Estimated by a model fitted to DFT

Co migration by the interstitial mechanism in Al2O3 (C2/m) (θ-phase, charge +3) was studied in ML-predicted r2SCAN, where its migration enthalpy equals 1.39 eV.
Within surrogate r2SCAN, Mn migration by the interstitial mechanism in Ge (Fd-3m) (diamond-cubic, charge +1) is found to have a migration barrier of 0.35 eV.
Within surrogate r2SCAN, Si substituting Zn and migrating via a Zn vacancy, q = 0 in zinc-blende ZnSe is found to have a diffusion barrier of 1.9 eV.
Interstitial Ag atoms in charge state +2 in In2O3 (bixbyite) was studied in ML-r2SCAN, where its migration enthalpy equals 0.78 eV.
W atom at an interstitial site in charge state +2 in Cu2O (Pn-3m) (cuprite) was studied in ML-predicted r2SCAN, where its diffusion barrier equals 1.04 eV.
Ta(i) with charge 0 in GaSb (zinc-blende) was studied in ML-estimated r2SCAN, where its rate-limiting migration barrier equals 1.48 eV.
Within ML-predicted r2SCAN, N(i) with charge +1 in GaP (zinc-blende) is found to have an activation energy for migration of 1.47 eV.
Interstitially diffusing Au with charge +3 in orthorhombic YF3 was studied in ML-predicted HSE06, where its migration barrier equals 2.11 eV.
The +1 state of P_int in zinc-blende CdTe was studied in surrogate r2SCAN, where its energy barrier for diffusion (excluding formation) equals 0.64 eV.
Ta interstitial [+4] in SiGe (ordered zinc-blende) was studied in estimated r2SCAN, where its migration energy equals 1.89 eV.
Fe interstitial, q = +2 in GaAs (F-43m) (zinc-blende) was studied in ML-predicted HSE06, where its rate-limiting migration barrier equals 0.63 eV.
Within ML-HSE06, the Sr_Ge-V_Ge pair carrying total charge -6 in GeO2 (rutile) is found to have an energy barrier for diffusion (excluding formation) of 2.63 eV.